Properties predicted by machine learning for materials that may not exist

Compound & Space group & Functional & Result \\
\hline
triclinic Pb$_3$NaRb$_5$I$_{12}$ & P1, #1 & ML-HSEsol & estimated VBM–CBM gap 3.2 eV \\
cubic Y$_4$Ge$_3$O$_{12}$ & I$\bar{4}$3d, #220 & ML-r²SCAN & mean κ$_{lat}$ at 300 K with no phonon–isotope scattering (r2SCAN phonon BTE) 3 W m-1 K-1 \\
orthorhombic strontium hydroxychloride (Sr(OH)Cl) & Pnma, #62 & ML-r2SCAN, averaged at 300 K, over all directions & direction-averaged hole mass 4 m_e \\
orthorhombic InY$_3$S$_6$ & Pnnm, #58 & ML-HSE06 & estimated VBM–CBM gap 1.8 eV \\